Approximate values from a learned model for possibly hypothetical materials.

crystal & space group & case & theory & remark & result \\
\hline
NbV$_{3}$W (101) surface & No. 62 & - & ML-PBEsol & - & E$_{vac}$ − E$_{F}$ 4.02 eV \\
NbS$_{2}$–MoSSe monolayer (S side down) interface & - & - & ML-r2SCAN+rVV10 with HSE06 band edges & this method failed a lab check & Schottky barrier to the conduction band 1.55 eV \\
MoB on top of AlGaN$_{2}$(0001) & - & - & ML-r2SCAN & - & interfacial energy σ 2.19 J/m2 \\
Re(0001)/YB$_{2}$(10$\bar{1}$1) interface & - & - & ML-r2SCAN+rVV10 & this method failed a lab check & separation work 3.53 J/m2 \\
BaYAgTe2Se & Cmcm & at 300 K & ML-r2SCAN+rVV10 & - & phonon thermal conductivity of the isotopically pure crystal 1.89 W/(m K) \\
Ge$_{8}$Sb$_{30}$Se$_{62}$ glass & - & - & ML-r2SCAN+rVV10 & a learned potential made the glass & dens. 4.94 g/cm³ \\
amorphous SiO2/HfO2 with an oxide layer of 75% Lu and 25% Sc & - & - & ML-r2SCAN & a learned potential made the glass; this method failed a lab check; the HfO2 is largely crystalline & shift in threshold voltage -0.216 V \\
LaScPaGa$_{4}$Ni & No. 63 & - & ML-r2SCAN & - & predicted energy band gap 0.00 eV \\
amorphous Sb6Se94 & - & - & ML-r2SCAN+rVV10 & a learned potential made the glass & dens. 4.34 g/cm³ \\
TiC(100) [Fm$\bar{3}$m] covered by ScNi$_{2}$(111) [Fd$\bar{3}$m] & - & - & ML-r2SCAN+rVV10 & this method failed a lab check & ideal work of separation (W$_{sep}$) 3.31 J/m2 \\
CsPbBr$_{3}$(010) [Pnma] covered by NaI(100) [Fm$\bar{3}$m] & - & - & ML-r2SCAN+rVV10 & this method failed a lab check & ideal work of separation (W$_{sep}$) 0.34 J/m2 \\
LaAl$_{0.75}$Sc$_{0.25}$O$_{3}$–Ba$_{0.5}$Ca$_{0.5}$Zr$_{0.25}$Hf$_{0.75}$O$_{3}$ heterointerface, (001) orientation, at the in-plane lattice constant of Ba$_{0.5}$Sr$_{0.5}$Hf$_{0.25}$Sn$_{0.75}$O$_{3}$ & - & - & an ML model of a dielectric-dependent hybrid + spin-orbit coupling & this method failed a lab check & valence band offset E$_{v}$(LaAl$_{0.75}$Sc$_{0.25}$O$_{3}$) − E$_{v}$(Ba$_{0.5}$Ca$_{0.5}$Zr$_{0.25}$Hf$_{0.75}$O$_{3}$) 0.60 eV \\